Properties predicted by machine learning for real and hypothetical materials (not calculations):

ML-r²SCAN+U run on MgZr4S2O12 [C2] finished: hole eff. mass = 4.8 m₀